Machine-learning estimates for possibly hypothetical materials (not calculations)

ML-r²SCAN run on Li3ScBi2 (P-3m1), neutral V_{Sc}, Sc-rich finished: Δμ_tot = 0.01 μ_B
ML-r²SCAN run on OsIn (Cmmm), neutral V_{In}, In-rich finished: Δμ_tot = -0.01 μ_B
ML-r²SCAN run on SrPdTe4 (C2/c), neutral V_{Pd}, Pd-rich finished: Δμ_tot = 0.00 μ_B
ML-r²SCAN run on LuO2 (C2/m), neutral V_{O}, O-rich finished: Δμ_tot = -0.01 μ_B
ML-r²SCAN run on Li2RhF6 (P42/mnm), neutral Li vacancy, Li-rich finished: Δμ_tot = 1.07 μ_B
ML-r²SCAN run on Hf3Co8Ga (R3m), neutral V_{Co}, Co-rich finished: Δμ_tot = -1.02 μ_B
ML-r²SCAN run on YNb2ZnFe (I-4m2), neutral V_{Nb}, Nb-rich finished: Δμ_tot = 0.25 μ_B
ML-r²SCAN run on Y2CuN (Cmcm), neutral V_{N}, N-rich finished: Δμ_tot = 0.00 μ_B
ML-r²SCAN run on Fe3Sn2 (R-3m), neutral Fe vacancy, Fe-rich finished: Δμ_tot = -2.25 μ_B
ML-r2SCAN+rVV10 run on CaMg2P2 (P-3m1), neutral V_{Ca}, Ca-rich finished: Δμ_tot = 0.01 μ_B
ML-r²SCAN run on Pt2B (Fddd), neutral V_{B}, B-rich finished: Δμ_tot = 0.00 μ_B
ML-r²SCAN run on Zn2Hf7O16 (R-3), neutral V_{Zn}, Zn-rich finished: Δμ_tot = 0.72 μ_B
ML-r²SCAN run on Gd2GeO5 (C2/c), neutral V_{Ge}, Ge-rich finished: Δμ_tot = 0.06 μ_B
ML-r²SCAN run on TiCr5P3 (P2_1/m), neutral V_{Ti}, Ti-rich finished: Δμ_tot = 0.38 μ_B
ML-r²SCAN run on Mg35Ni5S8O32 (P2_1), neutral V_{Mg}, Mg-rich finished: Δμ_tot = 0.29 μ_B
ML-r²SCAN run on PtNi3 (P63/mmc), neutral Ni vacancy, Ni-rich finished: Δμ_tot = -0.60 μ_B
ML-r²SCAN run on Li5Si3 (I4/mcm), neutral V_{Li}, Li-rich finished: Δμ_tot = 0.00 μ_B
ML-r²SCAN run on CaTa8V2InW8 (P-3), neutral Vac_{V}, V-rich finished: Δμ_tot = 0.00 μ_B
ML-r²SCAN run on Ta3AlO2 (P6_3/mmc), neutral V_{Al}, Al-rich finished: Δμ_tot = 0.00 μ_B
ML-r2SCAN+U run on Ba2MnO3 (C2/c), neutral V_{O}, O-rich finished: Δμ_tot = 0.00 μ_B
ML-r2SCAN+rVV10 run on Cs4ICl3 (Cmmm), neutral Cl vacancy, Cl-rich finished: Δμ_tot = 1.00 μ_B
ML-r²SCAN run on Ni2CaSe4 (I4_1/a), neutral V_{Ni}, Ni-rich finished: Δμ_tot = -0.09 μ_B
ML-r²SCAN run on Ca7Co2Se6F8 (C2/m), neutral V_{Se}, Se-rich finished: Δμ_tot = 0.15 μ_B
ML-r²SCAN run on HgGe (Pnma), neutral V_{Hg}, Hg-rich finished: Δμ_tot = 0.00 μ_B